Predictions of a model fitted to DFT for known or invented materials (not simulated directly).

When a Pr atom occupying a La lattice site (Pr_La) in SrLa₂O₄ (strontium lanthanum oxide) in Fd-3m, no. 227 (growth conditions giving the lowest defect formation energy) is calculated with ML-r²SCAN with HSE06 band edges (remark: further charges may be stable), the formation energy with Fermi level in mid gap is 0.0 eV. We ran ML-r²SCAN with HSE06 band edges on an O interstitial (Oᵢ) in orthorhombic calcium bismuth tantalate (growth conditions giving the lowest defect formation energy) (remark: further charges may be stable) and found that its formation energy with Fermi level in mid gap is 2.0 eV. When O on N's site in Al11O15N in P1 (in the growth that favours it most) is calculated with ML-r²SCAN with HSE06 band edges (remark: further charges may be stable), the formation energy with Fermi level in mid gap is -0.8 eV. We ran ML-r²SCAN with HSE06 band edges on a Ti atom occupying a Li lattice site (Ti_Li) in α-lithium orthoborate (growth conditions giving the lowest defect formation energy) (remark: further charges may be stable) and found that its formation energy with Fermi level in mid gap is 1.9 eV. When a F atom occupying a Se lattice site (F_Se) in In₂Se₅ (indium selenide) in C2/m, no. 12 is calculated with an ML model of the study of a defect (r²SCAN+rVV10, against HSE06's band edges) (remark: further charges may be stable), the defect's formation energy in mid-gap, under the growth that favours it is 0.8 eV. We ran ML-r²SCAN with HSE06 band edges on a Pb atom occupying a Bi lattice site (Pb_Bi) in high-temperature monoclinic bismuth phosphate (growth conditions giving the lowest defect formation energy) (remark: further charges may be stable) and found that its formation energy with Fermi level in mid gap is 0.0 eV. When an interstitial Bi atom (Biᵢ) in ordered Ga₀.₂₅Al₀.₇₅N in I-42m, no. 121 is calculated with an ML model of the study of a defect (r²SCAN, against HSE06's band edges) (remark: further charges may be stable), the defect's formation energy in mid-gap, under the growth that favours it is 8.6 eV. We ran ML-r²SCAN with HSE06 band edges on a Cl atom occupying a S lattice site (Cl_S) in sodium sulfide (Na₂S) in Fm-3m, no. 225 (growth conditions giving the lowest defect formation energy) (remark: further charges may be stable) and found that its formation energy with Fermi level in mid gap is -0.7 eV. We ran an ML model of the study of a defect (r²SCAN, against HSE06's band edges) on interstitial Na in HfZrO4 in P-4m2 (remark: further charges may be stable) and found that its defect's formation energy in mid-gap, under the growth that favours it is 1.6 eV. We ran ML-r²SCAN with HSE06 band edges on a Cl atom occupying a S lattice site (Cl_S) in CaY₂S₄ (calcium yttrium sulfide) in Pnma, no. 62 (growth conditions giving the lowest defect formation energy) (remark: further charges may be stable) and found that its formation energy with Fermi level in mid gap is -0.7 eV. When a Ca atom occupying a Ge lattice site (Ca_Ge) in Ge7 Si25 in P1, no. 1 (growth conditions giving the lowest defect formation energy) is calculated with ML-r²SCAN with HSE06 band edges (remark: further charges may be stable), the formation energy with Fermi level in mid gap is 3.2 eV. When a vacancy on the Sc sublattice (V_Sc) in MgSc₂Ga₂O₇ (magnesium scandium gallium oxide) in P6₃mc, no. 186 (growth conditions giving the lowest defect formation energy) is calculated with ML-r²SCAN with HSE06 band edges (remark: further charges may be stable), the formation energy with Fermi level in mid gap is 3.5 eV. When interstitial Co in Ag6SiO4(SO4) in I41/amd is calculated with an ML model of the study of a defect (r²SCAN, against HSE06's band edges) (remark: further charges may be stable), the defect's formation energy in mid-gap, under the growth that favours it is 3.3 eV. When an interstitial H atom (Hᵢ) in lead fluoride (PbF₂) in C2/c, no. 15 is calculated with an ML model of the study of a defect (r²SCAN+rVV10, against HSE06's band edges) (remark: further charges may be stable), the defect's formation energy in mid-gap, under the growth that favours it is 1.2 eV. When a vacancy on the O sublattice (V_O) in B3 Cl1 O9 Sr5 in C222₁, no. 20 (growth conditions giving the lowest defect formation energy) is calculated with ML-r²SCAN with HSE06 band edges (remark: further charges may be stable), the formation energy with Fermi level in mid gap is 1.0 eV. When a P atom occupying a S lattice site (P_S) in B2 Ba1 S4 in Cmce, no. 64 (growth conditions giving the lowest defect formation energy) is calculated with ML-r²SCAN+rVV10 with HSE06 band edges (remark: further charges may be stable), the formation energy with Fermi level in mid gap is 1.8 eV.